## cesium barium thorium selenide Cs₂BaTh₂Se₇ [Pm]
ML-G0W0 with spin-orbit coupling results
predicted band gap: 2.20 eV

## C₁₀H₁₀F₆O [P-1]
ML-r2SCAN+rVV10 results
remark: without LO-TO splitting
highest zone-center phonon: 3034 cm-1

## single-layer WSi₂N₄ on an Os(0001) electrode
ML-r2SCAN+rVV10 results
unrelaxed work of separation: 0.45 J/m²

## TiSe on AlN(0001)
ML-r2SCAN with HSE06 band edges results
remark: this method failed a lab check
electron barrier: 1.39 eV